Surrogate-model predictions

bulk 2H-MoS2, boron at a molybdenum site next to magnesium substituting for molybdenum / ML-HSE06 / energy lowering upon pairing, B_Mo(-1) + Mg_Mo(0) → B_Mo–Mg_Mo(-1) 1.13 eV
baddeleyite-type HfO2, Nb substituting for Hf and one F atom in place of a host O atom side by side / ML-predicted HSE06 (remark: shallow levels aren't counted) / transition level above valence band (+2/+1) 3.39 eV
Si3N4, mobile interstitial Zn, q = +2, β-phase / ML-predicted r2SCAN / activation energy for migration 0.03 eV
SiGe, ordered as zinc blende (the real alloy is random), P on the Ge sublattice directly beside B at a site normally held by Si / surrogate HSE06 / fixed-charge binding energy (q = 0) 0.3 eV
c-Si, complex of Y in place of one Si atom and a Ni atom at an interstitial site / ML-estimated HSE06 (remark: shallow levels aren't counted) / transition level above valence band (+1/0) 0.47 eV
In0.5Ga0.5As, with In and Ga in alternate (001) planes (the real alloy is mostly random), Mn_In-V_As complex / estimated HSE06 / stabilization energy of the pair in Mn_In(-1) + v_As(+1) → Mn_In–v_As(0) 0.6 eV
zinc-blende GaP, Si atom at an interstitial site with charge 0 / ML-predicted HSE06 / migration barrier 0.79 eV
tetragonal SrTiO3 (I4/mcm), Ca_Ti-Re_Ti complex / surrogate HSE06 / neutral complex dissociation energy 4.09 eV